Neural-network predictions (not first-principles results):

With ML-r2SCAN+rVV10 with HSE06 band edges, we obtain for GaTe monolayer/PdTe2 (remark: this method failed a lab check) a φBn of 1.03 eV.